Machine-learning estimates, not calculations

We ran ML-HSE06 on the In_Hf-Hf_i associate in monoclinic hafnium(IV) oxide and found that its binding energy ((In_Hf–Hf_i)^• formed from In_Hf′ + Hf_i^••, energy cost of separating the pair) is 1.01 eV. We ran ML-HSE06 on the C_i-Cr_i associate in elemental silicon (Si) and found that its binding energy (neutral pair from neutral constituents, energy cost of separating the pair) is 2.21 eV.